# Properties predicted by machine learning for known or invented materials

[ML-r2SCAN+rVV10] Tl2Ta2P2S6 [C2/m, monoclinic]: electron effective mass = 0.62 m_e
[ML-r2SCAN+rVV10] Ti2K4I8ClF3 [P-62c, hexagonal]: electron effective mass = 4.9 m_e
[ML-r2SCAN meta-GGA] CoAgSe2 [R3m, rhombohedral]: electron effective mass = 0.40 m_e
[ML-r2SCAN+rVV10] YAuSeS [Pbcm]: electron effective mass = 0.58 m_e
[ML-r2SCAN meta-GGA] MoK2As2Se9 [P21/c, monoclinic]: electron effective mass = 1.97 m_e
[ML-r2SCAN+rVV10] AlGa5O9 [P-3, trigonal]: electron effective mass = 0.29 m_e
[ML-r2SCAN+rVV10] C26H36NiO4In2 [P-1, triclinic]: electron effective mass = 11.4 m_e
[ML-r2SCAN+rVV10] Cs2NdYTe4 [P2/m]: electron effective mass = 0.49 m_e
[ML-r2SCAN+rVV10] BeCd2Te3 [P61, hexagonal]: electron effective mass = 0.183 m_e
[ML-r2SCAN+rVV10] C12H13IBr2OS [P-1, triclinic]: electron effective mass = 5.1 m_e
[ML-r2SCAN meta-GGA] LuB3O6 [Pca21, orthorhombic]: electron effective mass = 2.29 m_e
[ML-r2SCAN+rVV10] ordered Na0.5Li0.5GaTe2 [I422, tetragonal]: electron effective mass = 0.260 m_e
[ML-r2SCAN+rVV10] ScMgNaSe3 [R3m, rhombohedral]: electron effective mass = 0.80 m_e
[ML-HSE06 with spin-orbit coupling where it matters, over all directions] VNbBe4N6 [I-4, tetragonal]: electron effective mass = 0.86 m_e
[ML-r2SCAN+rVV10] Sb2Au2S3Br3 [R-3, rhombohedral]: electron effective mass = 1.17 m_e
[ML-r2SCAN meta-GGA] SbO2 [I41/a]: electron effective mass = 0.86 m_e
[ML-r2SCAN+U] Cr3Co3Sb2O16 [P1, triclinic]: electron effective mass = 10.5 m_e
[ML-r2SCAN meta-GGA] TlCu2(SO4)2(OH)·H2O [Cm, monoclinic]: electron effective mass = 15.3 m_e
[ML-r2SCAN+U] Mg(FeO)2(PO4)2·4H2O [I4/m, tetragonal]: electron effective mass = 23.7 m_e
[ML-r2SCAN meta-GGA] ZnTi2O10Ta2 [Fdd2, orthorhombic]: electron effective mass = 2.31 m_e
[ML-r2SCAN+rVV10] C3H9NOSi [P21/c, monoclinic]: electron effective mass = 1.31 m_e
[ML-r2SCAN+rVV10] zirconyl oxalate [P-1, triclinic]: electron effective mass = 2.24 m_e
[ML-r2SCAN, without spin-orbit coupling, over all directions] BaHgMg2Se4 [I-42m, tetragonal]: electron effective mass = 0.235 m_e
[ML-r2SCAN+U] BiNi2TaRe2O14 [P3]: electron effective mass = 1.99 m_e